ML-r²SCAN with HSE06 band edges predicts that a RhPb contact to diamond(100) (remark: this method failed a lab check) has a barrier height ΦBn of 4.41 eV.

ML-r²SCAN with HSE06 band edges predicts that Hf2Si on 4H-SiC(0001) (remark: this method failed a lab check) has a barrier height ΦBn of 1.14 eV.

ML-r²SCAN with HSE06 band edges predicts that a LaZn contact to GaAs(100) (remark: this method failed a lab check) has a barrier height ΦBn of 0.24 eV.

ML-r²SCAN with HSE06 band edges gives ScGa on H-terminated diamond(001) (remark: this method failed a lab check) a barrier height ΦBn of 4.43 eV.

ML-r²SCAN with HSE06 band edges predicts that a Nb contact to F-terminated diamond(100) (remark: this method failed a lab check) has a barrier height ΦBn of 0.73 eV.

ML-r²SCAN with HSE06 band edges gives a ScB2 contact to O-terminated diamond(111) (remark: this method failed a lab check) a barrier height ΦBn of 3.66 eV.

ML-r²SCAN with HSE06 band edges predicts that an Er5Si3 contact to Si(110) (remark: this method failed a lab check; 4f levels left out) has a barrier height ΦBn of 0.36 eV.

ML-r²SCAN with HSE06 band edges gives a Cu contact to β-Ga2O3(100) (remark: this method failed a lab check) a barrier height ΦBn of 0.59 eV.

ML-r²SCAN with HSE06 band edges gives a VCoSi contact to BAs(110) (remark: this method failed a lab check) a barrier height ΦBn of 1.41 eV.

ML-r²SCAN with HSE06 band edges predicts that a Ca contact to 4H-SiC(0001) (remark: this method failed a lab check) has a barrier height ΦBn of 1.22 eV.

ML-r²SCAN with HSE06 band edges predicts that Ti2N on GaN(000-1) (remark: this method failed a lab check) has a barrier height ΦBn of 0.76 eV.

ML-r²SCAN with HSE06 band edges predicts that a PdSb2 contact to ZnO(0001) (remark: this method failed a lab check) has a barrier height ΦBn of -0.29 eV.

ML-r²SCAN with HSE06 band edges predicts that a TiOs contact to GaN(000-1) (remark: this method failed a lab check) has a barrier height ΦBn of 1.14 eV.

ML-r²SCAN with HSE06 band edges predicts that YIn on SiGe(110) (remark: this method failed a lab check) has a barrier height ΦBn of 0.60 eV.

ML-r²SCAN with HSE06 band edges gives TaRh3 on Ga2AsSb(001) (remark: this method failed a lab check) a barrier height ΦBn of 0.21 eV.

ML-r²SCAN with HSE06 band edges predicts that an YB2 contact to AlN(10-10) (remark: this method failed a lab check) has a barrier height ΦBn of 2.62 eV.